Surrogate-model predictions for known or invented materials (not simulated directly)

Pm-3m NiAl(110) on I41/amd CaCrO4(101) was studied in ML-r²SCAN+rVV10 with HSE06 band edges (remark: this method failed a lab check), where its electron barrier equals 0.2 eV.

Within ML-r²SCAN+rVV10 with HSE06 band edges, a Ti5Si4(001) contact on CdF2(111) (remark: this method failed a lab check) is found to have an electron barrier of 0.3 eV.

a FePd(001) contact on Y2SiO5(10-1) was studied in ML-r²SCAN+rVV10 with HSE06 band edges (remark: this method failed a lab check), where its electron barrier equals 1.9 eV.

a Ti2AlC(0001) contact on SrAl4O7(001) was studied in ML-r²SCAN+rVV10 with HSE06 band edges (remark: this method failed a lab check), where its electron barrier equals 1.1 eV.

Within ML-r²SCAN+rVV10 with HSE06 band edges, a Mg(0001) contact on MgS(100) (remark: this method failed a lab check) is found to have an electron barrier of 1.1 eV.

a Pd2Si(10-10) contact on InP(110), fit 4 was studied in ML-r²SCAN+rVV10 with HSE06 band edges (remark: this method failed a lab check), where its electron barrier equals 0.4 eV.

Within ML-r²SCAN+rVV10 with HSE06 band edges, P63/mmc Mo2GaC(0001) on Fm-3m K2Te(111) (remark: this method failed a lab check) is found to have an electron barrier of 0.0 eV.

an AuSn4(001) contact on ZnWO4(010) was studied in ML-r²SCAN+rVV10 with HSE06 band edges (remark: this method failed a lab check), where its electron barrier equals 0.6 eV.

Within ML-r²SCAN+rVV10 with HSE06 band edges, Pm-3m ScAl3(100) on P4/nmm LaSF(001) (remark: this method failed a lab check) is found to have an electron barrier of -0.2 eV.

Fm-3m ThP(100) on Pnma Bi2S3(100) was studied in ML-r²SCAN+rVV10 with HSE06 band edges (remark: this method failed a lab check), where its electron barrier equals -0.3 eV.

Within ML-r²SCAN+rVV10 with HSE06 band edges, Fm-3m Al(111) on Pnma LaGaO3(110), fit 3 (remark: this method failed a lab check) is found to have an electron barrier of 1.6 eV.

a Sc2C(01-11) contact on AgGaTe2(103) was studied in ML-r²SCAN+rVV10 with HSE06 band edges (remark: this method failed a lab check), where its electron barrier equals 0.3 eV.

Within ML-r²SCAN+rVV10 with HSE06 band edges, P63/mmc Co(0001) on P21/m V2O5(001) (remark: this method failed a lab check) is found to have an electron barrier of 0.3 eV.

an IrO2(110) contact on Sr3Sn2O7(100) was studied in ML-r²SCAN+rVV10 with HSE06 band edges (remark: this method failed a lab check), where its electron barrier equals 1.6 eV.

Within ML-r²SCAN+rVV10 with HSE06 band edges, a TiAl3(112) contact on Ho2O2Se(0001) (remark: this method failed a lab check; 4f levels left out) is found to have an electron barrier of 0.9 eV.

Within ML-r²SCAN+rVV10 with HSE06 band edges, a TaN(10-10) [P-6m2] contact on TbNiSb(100) (remark: this method failed a lab check; 4f levels left out) is found to have an electron barrier of 0.4 eV.

Within ML-r²SCAN+rVV10 with HSE06 band edges, a TaAs2(20-1) contact on BaMg2Bi2(0001) (remark: this method failed a lab check) is found to have an electron barrier of 0.7 eV.

Within ML-r²SCAN+rVV10 with HSE06 band edges, a TaC(100) contact on PbSe(111) (remark: this method failed a lab check) is found to have an electron barrier of -0.3 eV.

Within ML-r²SCAN+rVV10 with HSE06 band edges, an Ag(100) contact on TlInS2(10-10) (remark: this method failed a lab check) is found to have an electron barrier of 0.0 eV.

Within ML-r²SCAN+rVV10 with HSE06 band edges, a TaIr3(110) contact on CuInTe2(110), fit 2 (remark: this method failed a lab check) is found to have an electron barrier of 0.3 eV.

a HfTe3(001) contact on LaYO3(100), fit 2 was studied in ML-r²SCAN+rVV10 with HSE06 band edges (remark: this method failed a lab check), where its electron barrier equals 4.7 eV.

Within ML-r²SCAN+rVV10 with HSE06 band edges, a ZrRu(100) contact on PbTi3O7(001) (remark: this method failed a lab check) is found to have an electron barrier of 0.5 eV.

Within ML-r²SCAN+rVV10 with HSE06 band edges, a ZrSi2(010) contact on Ta2O5(100) (remark: this method failed a lab check) is found to have an electron barrier of 0.5 eV.

a Ru(0001) contact on RbH(100) was studied in ML-r²SCAN+rVV10 with HSE06 band edges (remark: this method failed a lab check), where its electron barrier equals 0.2 eV.

a Sb(0001) contact on Ta3N5(001), fit 2 was studied in ML-r²SCAN+rVV10 with HSE06 band edges (remark: this method failed a lab check), where its electron barrier equals 1.1 eV.

a TaSi2(0001) contact on BaMg2As2(10-11) was studied in ML-r²SCAN+rVV10 with HSE06 band edges (remark: this method failed a lab check), where its electron barrier equals 0.4 eV.

a CuAu3(111) contact on AlF3(0001) was studied in ML-r²SCAN+rVV10 with HSE06 band edges (remark: this method failed a lab check), where its electron barrier equals 3.3 eV.

a MoC(10-11) contact on B6As(10-11) was studied in ML-r²SCAN+rVV10 with HSE06 band edges (remark: this method failed a lab check), where its electron barrier equals 1.5 eV.

Within ML-r²SCAN+rVV10 with HSE06 band edges, a Ta(111) contact on AlInAs2(100) [zincblende (110)] (remark: this method failed a lab check) is found to have an electron barrier of 0.6 eV.

a Pd20Te7(11-20) contact on LaP(100) was studied in ML-r²SCAN+rVV10 with HSE06 band edges (remark: this method failed a lab check), where its electron barrier equals -0.3 eV.

Within ML-r²SCAN+rVV10 with HSE06 band edges, Fm-3m Ag(111) on Pnma BaH2(100), fit 2 (remark: this method failed a lab check) is found to have an electron barrier of 1.4 eV.

Within ML-r²SCAN+rVV10 with HSE06 band edges, an Au(110) contact on rhombohedral GeTe(11-20) (remark: this method failed a lab check) is found to have an electron barrier of 0.6 eV.